Surrogate-model predictions

1. cubic SrTiO3(110)/cubic K2SiF6(110) interface: ML-r2SCAN+rVV10 ideal work of separation 0.52 J/m2
2. R-3c Zr3O(0001) on P6/mmm LaGa2(0001): ML-r2SCAN+rVV10 ideal work of separation 3.38 J/m2
3. Ama2 Sr2SnS4(010) on Pn-3m Cu2O(110): ML-r2SCAN+rVV10 ideal work of separation 1.36 J/m2
4. cubic ZnSe2(110)/pyrite-type RuTe2(110) interface: ML-r2SCAN+rVV10 ideal work of separation 1.09 J/m2
5. rock-salt InTe(111)/fcc Ag(111) interface: ML-r2SCAN+rVV10 ideal work of separation 1.3 J/m2
6. film of Ir(111) on MoSi2(001): ML-r2SCAN+rVV10 (remark: this method has passed no lab check, and failed one on pairs that react) ideal work of separation 4.83 J/m2
7. Pm-3m HoRh(110) on P6222 NbSi2(0001): ML-r2SCAN+rVV10 ideal work of separation 3.35 J/m2
8. fcc Rh(111)/hexagonal TlInS2(0001) interface: ML-r2SCAN+rVV10 (remark: this method failed a lab check: work of separation) ideal work of separation 0.92 J/m2
9. Pm-3n Cr3Si(110) on Cmc21 Ag2GeS3(100): ML-r2SCAN+rVV10 (remark: this method failed a lab check: work of separation) ideal work of separation 3.05 J/m2
10. hexagonal ZnS(10-10) [4H polytype]/rhombohedral LaCuO2(01-12) interface: ML-r2SCAN+rVV10 ideal work of separation 0.85 J/m2
11. orthorhombic W2C(010)/tetragonal CuInSe2(101) interface: ML-r2SCAN+rVV10 (remark: this method failed a lab check: work of separation) ideal work of separation 2.45 J/m2
12. cubic FeCo(110)/cubic Si(100) interface: ML-r2SCAN+rVV10 (remark: this method failed a lab check: work of separation) ideal work of separation 3.37 J/m2
13. trigonal Ta2C(10-10)/tetragonal NbP(101) interface: ML-r2SCAN+rVV10 ideal work of separation 4.81 J/m2
14. monoclinic MoO2(10-1)/CrB-type NiB(010) interface: ML-r2SCAN+rVV10 ideal work of separation 1.04 J/m2
15. tetragonal ZrAl3(101)/bcc Na(110) interface: ML-r2SCAN+rVV10 ideal work of separation 1.19 J/m2
16. hexagonal Ru(10-11)/cubic V3Ge(110) interface: ML-r2SCAN+rVV10 ideal work of separation 5.77 J/m2